Estimated by a model fitted to DFT

1. 4H-SiC, Ge on C's site next to Se on Si's site: ML-estimated HSE06 (remark: shallow levels aren't counted) location of ε(+1/0) above the valence band edge 2.18 eV
2. rhombohedral LaAlO3, nearest-neighbor pair of substitutional Mo on the La sublattice and a Hf_Al substitution: ML-predicted HSE06 (remark: shallow levels aren't counted) position of the +2/+1 level above the VBM 3.29 eV